Machine-learning estimates, not calculations

ML-r2SCAN+rVV10 run on Re(0001)/C40-type TaSi2(11−21) (remark: this method has passed no lab check, and failed one on pairs that react) finished: work of separation = 4.8 J/m²
ML-r2SCAN+rVV10 run on I4/mmm NbGa3(101) on P-6m2 NbN(10-11) finished: work of separation = 3.15 J/m²
ML-r2SCAN+rVV10 run on Ti3B4(001)/LaFeO3(100) (remark: this method failed a lab check: work of separation) finished: work of separation = 2.79 J/m²
ML-r2SCAN+rVV10 run on TiGa3(101)/Sc2O2S(0001) (remark: this method failed a lab check: work of separation) finished: work of separation = 0.68 J/m²
ML-r2SCAN+rVV10 run on TbAsO4(110)/cubic GaN(100) finished: work of separation = 2.08 J/m²
ML-r2SCAN+rVV10 run on Fd-3m YRh2(110) on Ama2 Sr2SnS4(100) (remark: this method failed a lab check: work of separation) finished: work of separation = 2.11 J/m²
ML-r2SCAN+rVV10 run on P63mc MoN(11-20) on P2/c YTaO4(001) (remark: this method failed a lab check: work of separation) finished: work of separation = 2.75 J/m²
ML-r2SCAN+rVV10 run on Ir(001)/CuAl2-type Ni2B(101) (remark: this method has passed no lab check, and failed one on pairs that react) finished: work of separation = 4.94 J/m²
ML-r2SCAN+rVV10 run on SrS(100)/TlCl(110) finished: work of separation = 0.6 J/m²
ML-r2SCAN+rVV10 run on ThNi2(10-10)/Nb3Sn(110) finished: work of separation = 5.23 J/m²
ML-r2SCAN+rVV10 run on La2O2S(01-11)/ilmenite-type CaSnO3(01-12) finished: work of separation = 1.18 J/m²
ML-r2SCAN+rVV10 run on MgAu(110)/CuAl2(101) finished: work of separation = 2.07 J/m²
ML-r2SCAN+rVV10 run on PdSi(011)/TbZn(100) finished: work of separation = 3.28 J/m²
ML-r2SCAN+rVV10 run on CoB(001)/monoclinic BiVO4(110) (remark: this method failed a lab check: work of separation) finished: work of separation = 1.53 J/m²
ML-r2SCAN+rVV10 run on Ag(111)/molybdenum disilicide-type MoSi2(110) (remark: this method has passed no lab check, and failed one on pairs that react) finished: work of separation = 2.23 J/m²
ML-r2SCAN+rVV10 run on Pm-3n Nb3Sn(100) on I4/mmm Ca4Bi2O(001) (remark: this method failed a lab check: work of separation) finished: work of separation = 1.26 J/m²